Estimated by a model fitted to DFT

compound	theory	remark	work of separation W_sep [J/m^2]
Co(0001)/Ti-ended Ti3SiC2(0001)	estimated r2SCAN+rVV10	this method has passed no lab check, and failed one on pairs that react	4.85
Cd(0001)/ThO2(110)	estimated r2SCAN+rVV10	this method failed a lab check: a work of adhesion's change between two substrates	0.68
HfO2(001) (P42/nmc) grown on ZrO2(001) (P42/nmc)	estimated r2SCAN+rVV10	-	2.63
LaMg2(100) (Fd-3m) grown on FePt(001) (P4/mmm)	estimated r2SCAN+rVV10	-	3.44
SrGa4(112) (I4/mmm) grown on Sr2TiO4(001) (I4/mmm)	estimated r2SCAN+rVV10	this method failed a lab check: work of separation	0.72
Ir(111) (Fm-3m) grown on Cu3Au(110) (Pm-3m)	estimated r2SCAN+rVV10	-	3.63
InGaN2(100) (Pmc21) [wurtzite (11-20)] grown on SrGeTeO6(11-20) (P312)	estimated r2SCAN+rVV10	-	1.22
Ag3Sn(100) (Pmmn) grown on Mo3Ge(111) (Pm-3n)	estimated r2SCAN+rVV10	-	2.85
VNi3(112) (I4/mmm) grown on ZnCN2(110) (I-42d)	estimated r2SCAN+rVV10	this method failed a lab check: work of separation	1.35
Pd(100) (Fm-3m) grown on Re(10-11) (P63/mmc)	estimated r2SCAN+rVV10	-	5.09
I-43d Cu15Si4(110) on Pm-3m LaZn(110)	estimated r2SCAN+rVV10	-	2.75
YSb(100) (Fm-3m) grown on IrF3(10-11) (R-3c)	estimated r2SCAN+rVV10	this method failed a lab check: work of separation	2.98
NiB(010) (Cmcm) grown on PtGe(001) (Pnma)	estimated r2SCAN+rVV10	-	2.22
I41/amd Mo2N(100) on P-3m1 Ti2O(01-11)	estimated r2SCAN+rVV10	-	3.7
LaH2(111) (Fm-3m) grown on Mo3Ga(111) (Pm-3n)	estimated r2SCAN+rVV10	-	2.79
Ti5Si3(10-10) (P63/mcm) grown on Zr5Te6(11-20) (P-3m1)	estimated r2SCAN+rVV10	-	2.86
Zr5Al3C(10-11) (P63/mcm) grown on SrIn2P2(10-10) (P63/mmc)	estimated r2SCAN+rVV10	this method failed a lab check: work of separation	1.58
CaMg2Sb2(0001) (P-3m1) grown on SiC2N4(111) (Pn-3m)	estimated r2SCAN+rVV10	-	1.05
BaMoO3(111) (Pm-3m) grown on ScB2(0001) (P6/mmm)	estimated r2SCAN+rVV10	-	5.92
Nb2GaC(0001) (P63/mmc) grown on ZnSnO3(11-20) (R3c)	estimated r2SCAN+rVV10	this method failed a lab check: work of separation	4.2
MoB(001) (I41/amd) grown on PrOI(001) (P4/nmm)	estimated r2SCAN+rVV10	this method failed a lab check: work of separation	0.3
AgMg(110)/Ga-ended Ti2GaC(0001)	estimated r2SCAN+rVV10	this method has passed no lab check, and failed one on pairs that react	2.15
P63/mmc Ti2GaC(0001) on Fd-3m Ge(110)	estimated r2SCAN+rVV10	this method failed a lab check: work of separation	3.65
ZrOS(110) (P213) grown on BaTiO3(11-20) (R3m)	estimated r2SCAN+rVV10	-	1.49